# ML estimates for known or invented materials (not simulated directly)

ML-HSE06 predicts that CsLaS2 (P63/mmc) has an estimated band gap Eg of 3.33 eV.